Estimates from a network trained on simulations for real and hypothetical materials (not simulated directly):

Calculations on Lu3P2Se (C2/m) with ML-r2SCAN yield a shear elastic modulus of 68 GPa.
Calculations on the (010) surface of Na2Nb9Bi10AsO41 (Cm) (from the bulk band edges) with ML-HSE06 yield an ionization potential of 7.4 eV.
Calculations on an In₀.₃₁₂₅Ga₀.₆₈₇₅As₀.₉₃₇₅P₀.₀₆₂₅/In₀.₃₁₂₅Al₀.₆₈₇₅As₀.₉₃₇₅P₀.₀₆₂₅ heterostructure on GaAs(001) with ML-HSE06 + spin-orbit coupling (remark: this method failed a lab check) yield a CBO (In₀.₃₁₂₅Al₀.₆₈₇₅As₀.₉₃₇₅P₀.₀₆₂₅ − In₀.₃₁₂₅Ga₀.₆₈₇₅As₀.₉₃₇₅P₀.₀₆₂₅) of 0.5 eV.
With ML-r2SCAN, we obtain for Ac2Al4Zn3Cu7Ir2 (Cmm2) a plasma energy of 3.6 eV.
With ML-r2SCAN, we obtain for SnNi₂Y (No. 51) an E_f of -0.5 eV atom⁻¹.
With ML-r2SCAN, we obtain for CsRbFe2TaO5(AsO4) (P21) a predicted energy gap of 2.1 eV.
Calculations on PdCoSe₃ (131) (No. 12) with ML-r2SCAN+rVV10 yield an E_vac − EF of 5.4 eV.
With ML-r2SCAN+U, we obtain for Ni₃Cs₈O₈ (No. 12) (at T = 300 K) a lattice thermal conductivity κ_pure of isotopically pure material of 0.6 W/(m K).